Machine-learning estimates, not calculations

estimated HSE06 predicts that B on Hf's site next to interstitial Cu in monoclinic HfO2 in P21/c (remark: shallow levels aren't counted) has a ε(0/-1) referenced to the valence band edge of 4.61 eV.